# A fitted model's guesses for possibly hypothetical materials (not first-principles results)

We ran ML-r2SCAN+rVV10 on monolayer α-In2Se3 (tetrahedral In down) supported on W (110) and found that its unrelaxed work of separation is 5.1 J/m². When the (221) surface of NbCoRe2 (space group Fm-3m) is calculated with ML-DFT (r2SCAN), the surface energy is 2.9 J/m2. We ran ML-DFT (r2SCAN) on Hf8ZrTa3Al4 (space group I-4m2, tetragonal) and found that its plasma frequency is 2.7 eV. We ran an ML model of a dielectric-dependent hybrid + spin-orbit coupling on KTa0.5Nb0.5O3/SrHf0.25Sn0.75O3 on La0.5Bi0.5ScO3(001) (remark: this method failed a lab check) and found that its hole barrier from the first layer into the second is 0.6 eV.